Estimates, from a fitted model

# ML-estimated bandgap [eV]; ML-estimated incompressibility [gigapascals]; ML-estimated Debye temperature [kelvins]; ML-estimated highest phonon frequency ω_max [cm^-1]; ML-estimated enthalpy of formation [eV/at.]
Mo0.3W0.7S2: 2.0 55 274 460 -0.92
Eu3BNbO7: 1.9 108 376 1000 -3.23
CeIn3S5.75Se0.25: 1.3 60 260 340 -1.16
SrAg2SnS4: 1.6 40.4 196 350 -0.86
PtBr2: 1.9 18.6 123 250 -0.32
monoclinic In8S0.7Te14.3 (C2/c, monoclinic): 1.0 23.4 157 240 -0.35
Sc2TlCdBr9: 3.6 16.6 139 270 -1.61
cubic K0.85Cs0.15F (Fm-3m, cubic): 10.2 30.7 290 220 -2.94
LaP0.85As0.15O3: 4.6 97 386 1000 -3.24
ZnCdSe0.2S1.8: 2.7 67 262 330 -0.88
Mg0.9Fe0.1Se: 2.8 60 331 270 -1.39
Nd3Ag0.82SnS5.81Se1.19: 2.1 60 254 360 -1.66
C0.8B0.2: 2.8 302 1422 1500 0.12
CsScO2: 4.9 68 308 640 -2.98
TmNi0.0552Pd0.8648Sb: 0.17 99 271 190 -1.14
monoclinic KLaSiS4 (P21/c, monoclinic): 3.9 28.6 245 540 -1.71
LiBrO3: 5.7 30.4 322 820 -0.74
K2ReCBr5O: 2.4 11.0 119 1100 -1.10
BiOBr0.92I0.08: 2.3 41.9 163 490 -1.16
BaI1.8Cl0.2 (Pnma): 5.3 22.1 143 130 -2.20
Mg4B6O12S: 7.3 164 802 1100 -2.79
Ge0.02Pt0.98O2: 1.5 229 398 730 -0.60
BaTb2Fe2O7: 2.1 150 432 680 -2.92
K2Mn3Fe16O28: 1.7 154 500 710 -1.81